a-Si0.58Ba0.3Al0.07La0.05O1.255N0.257
functional: ML-r2SCAN
remark: a learned potential made the glass
static relative permittivity ε_r: 10

Hg3AsS4Cl (P63mc)
functional: ML-r2SCAN
electron effective mass m*: 0.4 mₑ

amorphous Ge28Sr24Ti25Fe23 oxide
functional: ML-r2SCAN+rVV10
remark: a learned potential made the glass
elastic modulus (E): 74 GPa

In on AlAs(001)
functional: ML-r2SCAN with HSE06 band edges
remark: this method failed a lab check
Schottky barrier to the conduction band: 1.1 eV

Sc6CuSb2 (P-62m), (11-21) face
functional: ML-r2SCAN
E_surf: 1.2 J/m^2

SiP (silicon phosphide) (I4mm), pair of P_Si and Si_P antisite defects, charge: 0
functional: ML-r2SCAN
E_f (close antisite pair): 1.0 eV

Sr2ZnSiS5 (Pbca)
functional: ML-r2SCAN and r2SCAN+rVV10
static relative permittivity: 10

Sr2NBr (0001) (R-3m) on MgGeP2 (100) (I-42d)
functional: ML-r2SCAN+rVV10 with HSE06 band edges
VBO (Sr2NBr relative to MgGeP2): -0.1 eV